Crystal	Functional	Remark	E [GPa]
non-crystalline Ti0.57La0.43O1.785	ML-r²SCAN+rVV10	a learned potential made the glass	98
amorphous Co54B23Ni17Si6	ML-r2SCAN	a learned potential made the glass; the modulus is about 15% above a fully relaxed glass's	177
non-crystalline B7Fe48O45	ML-r2SCAN	a learned potential made the glass; the modulus is about 15% above a fully relaxed glass's	97
amorphous In57Sn15Zr14Ga14 oxide	ML-r²SCAN+rVV10	a learned potential made the glass	115
non-crystalline Hf0.47Nb0.26La0.19Y0.08O1.995	ML-r²SCAN+rVV10	a learned potential made the glass	110
a-B3C6Co87P4	ML-r2SCAN	a learned potential made the glass; the modulus is about 15% above a fully relaxed glass's	158
non-crystalline Nb0.85B0.15O2.35	ML-r²SCAN+rVV10	a learned potential made the glass	61
non-crystalline Ga0.69Zr0.31OxNy (N/(N+O) = 0.56)	ML-r²SCAN+rVV10	a learned potential made the glass	135
non-crystalline In8P17Se43Te32	ML-r²SCAN+rVV10	a learned potential made the glass	19.0
non-crystalline H48Zr52 (mass density 2.340 g cm⁻³)	ML-r²SCAN+rVV10	a learned potential made the glass	118
a-Co17Mg26Y57 (mass density 2.289 g cm⁻³)	ML-r²SCAN+rVV10	a learned potential made the glass	48.0
non-crystalline As46Ga15Se39	ML-r²SCAN+rVV10	a learned potential made the glass	25.6
non-crystalline Hf0.85La0.15OxNy (N/(N+O) = 0.06)	ML-r²SCAN+rVV10	a learned potential made the glass	136
non-crystalline Al15P56Te29	ML-r²SCAN+rVV10	a learned potential made the glass	34.1
non-crystalline Ga20Ge5Se75	ML-r²SCAN+rVV10	a learned potential made the glass	19.8
non-crystalline Si0.91Mg0.09OxNy (N/(N+O) = 0.21)	ML-r²SCAN+rVV10	a learned potential made the glass	102